Estimated by a model fitted to DFT

[ML-r2SCAN] germanium (Ge), Cu_i migration, +2 charge state: migration barrier = 0.2 eV